# Approximate values from a learned model for real and hypothetical materials

Q: What does ML-r2SCAN+rVV10 give for Os(0001) on Pt2Si(100) (ThH2 structure) (remark: this method failed a lab check)?
A: The work of separation is 4.05 J/m².

Task: estimate the ML-r2SCAN+rVV10 result for MgO(100) on ZnV2O6(001) (remark: this method failed a lab check).
Answer: work of separation 1.01 J/m²

Q: What does ML-r2SCAN with HSE06's shift give for non-crystalline Si0.95P0.05O0.368N1.105 (remark: a learned potential made the glass; this method failed a lab check)?
A: The predicted Tauc gap is 4.80 eV.

Task: estimate the ML model of a dielectric-dependent hybrid + spin-orbit coupling result for a β-(InxGa1−x)2O3 (x = 0.25)/β-Al0.25In0.5Ga1.25O3 heterostructure, (−201) orientation, at the in-plane lattice constant of β-Al0.75Ga1.25O3 (remark: this method failed a lab check).
Answer: hole barrier from the first layer into the second -0.05 eV